Estimates from a network trained on simulations (not calculations)

Calculations on orthorhombic ZnSnAsP (I2<sub>1</sub>2<sub>1</sub>2<sub>1</sub>) with ML-r²SCAN+rVV10 yield a m<sub>h</sub>* of 0.36 m₀.